Predictions of a model fitted to DFT for real and hypothetical materials (not calculations).

Calculations on the (0001) face of Ta2W3Mo2 [#166] with ML-RPBE yield an OH adsorption energy (RPBE) of -1.3 eV.

Calculations on the (101) surface of TlRh3O6 [I41/amd] with ML-RPBE yield a Cl adsorption energy (RPBE) of -0.6 eV.

With an ML model of the study of adsorption in HSE06+D4 (starting from r2SCAN's structures), we obtain for the (001) face of NdCu2Si2 [#139] an adsorption energy ΔE_H calculated with HSE06+D4 of -0.6 eV.

With ML-RPBE, we obtain for the (0001) face of molybdenum diselenide [#194] a N adsorption energy (RPBE) of 2.8 eV.

With ML-r2SCAN meta-GGA, we obtain for the (101) face of PrOs2Si2 [#62] an energy of adsorption of CH3 (r²SCAN meta-GGA) of 0.0 eV.

With ML-RPBE, we obtain for the (100) face of HfAu4 [#62] a H adsorption energy (RPBE) of 0.0 eV.

Calculations on the (0001) face of W4Si8P16F [#194] with ML-r2SCAN meta-GGA yield an O adsorption energy (r2SCAN) of 1.9 eV.

With an ML model of the study of adsorption in HSE06+D4 (starting from r2SCAN's structures), we obtain for the (110) face of TaGeSi [#63] an adsorption energy ΔE_O calculated with HSE06+D4 of -0.8 eV.

With an ML model of the study of adsorption in HSE06 (starting from r2SCAN's structures), we obtain for the (101) surface of DyScTe [P4/nmm] a ΔE_H* (HSE06) of -1.2 eV.

Calculations on the (100) face of BaZn2GaP [#107] with ML-RPBE yield a CO adsorption energy (RPBE) of -0.5 eV.

With an ML model of the study of adsorption in HSE06+D4 (starting from r2SCAN's structures), we obtain for the (0001) face of Ir10Ni3Si30 [#166] an adsorption energy ΔE_S calculated with HSE06+D4 of -0.4 eV.

Calculations on the (001) face of Sr5Si3 [#121] with ML-r2SCAN meta-GGA yield a C adsorption energy (r2SCAN) of 2.7 eV.

With an ML model of the study of adsorption in HSE06 (starting from r2SCAN's structures), we obtain for the (110) face of ZrFe [#221] an E_ads of OH (HSE06) of -2.0 eV.

With ML-RPBE, we obtain for the (10-10) face of MnCr2N3 [#189] an O adsorption energy (RPBE) of -0.3 eV.

With ML-r2SCAN meta-GGA, we obtain for the (100) surface of Pd2Pt2AuAl3 [P21] an energy of adsorption of CH3 (r²SCAN meta-GGA) of 0.6 eV.

Calculations on the (210) face of Nb2Ge [#62] with ML-r2SCAN meta-GGA yield an O adsorption energy (r2SCAN) of -2.4 eV.

With ML-r2SCAN meta-GGA, we obtain for the (121) face of CoIr4 [#87] an energy of adsorption of CO (r²SCAN meta-GGA) of -2.3 eV.

With ML-RPBE, we obtain for the (10-10) face of AsSn [#194] a H adsorption energy (RPBE) of 0.0 eV.

With an ML model of the study of adsorption in HSE06+D4 (starting from r2SCAN's structures), we obtain for the (021) surface of TaGeAu [Cmcm] an adsorption energy ΔE_H calculated with HSE06+D4 of -0.5 eV.

Calculations on the (115) face of Ti3Ni7 [#115] with an ML model of the study of adsorption in HSE06 (starting from r2SCAN's structures) yield a ΔE_H* (HSE06) of -1.0 eV.

Calculations on the (110) surface of MnRh6In5 [Cmmm] with ML-r2SCAN meta-GGA yield a H adsorption energy (r2SCAN) of -0.5 eV.

Calculations on the (110) face of Nb7V [#229] with ML-RPBE yield a H adsorption energy (RPBE) of -0.8 eV.

Calculations on the (010) face of Lu2Co3 [#64] with an ML model of the study of adsorption in HSE06 (starting from r2SCAN's structures) yield a ΔE_Cl* (HSE06) of -2.8 eV.

With ML-RPBE, we obtain for the (130) face of AcTi4N6 [#63] an O adsorption energy (RPBE) of -0.5 eV.

With ML-r2SCAN meta-GGA, we obtain for the (110) face of Ti2BeAg3Po2Bi2 [#221] a H adsorption energy (r2SCAN) of -0.4 eV.

With ML-RPBE, we obtain for the (221) surface of Pd5Pt3 [Cmmm] a N adsorption energy (RPBE) of 0.5 eV.

With ML-BEEF-vdW, on RPBE's structures, we obtain for the (001) face of Ho2TiSe [#59] an energy of adsorption E_ad of carbon at the BEEF-vdW level of 1.6 eV.

With ML-RPBE, we obtain for the (110) face of LiIn [#227] a H adsorption energy (RPBE) of 0.0 eV.

Calculations on the (100) face of Y2Ag5Zn5 [#47] with ML-r2SCAN meta-GGA yield a H adsorption energy (r2SCAN) of -0.6 eV.

With ML-r2SCAN meta-GGA, we obtain for the (10-1) face of Sr2AlGe [#11] a H adsorption energy (r2SCAN) of -0.5 eV.

With ML-r2SCAN meta-GGA, we obtain for the (11-21) face of Cs3In4B4N4 [#187] an energy of adsorption of CH3 (r²SCAN meta-GGA) of 0.4 eV.

Calculations on the (131) face of PdCo3B2 [#42] with ML-RPBE yield an OH adsorption energy (RPBE) of -0.4 eV.